Estimated by a model fitted to DFT

We ran surrogate r²SCAN+rVV10 on tetragonal MnO2(100) with a hexagonal SrAgP(10-10) overlayer and found that its work of separation is 1.33 J/m².
When Pm-3m ThTe(100) on R-3 Pd20Te7(01-12) is calculated with surrogate r²SCAN+rVV10, the work of separation is 4.17 J/m².